Predictions of a model fitted to DFT (not calculations)

- GaYO₃ deposited on Si: ML-r2SCAN with hybrid band edges (remark: a learned potential made the glass; this method failed a lab check) electron barrier 0.8 eV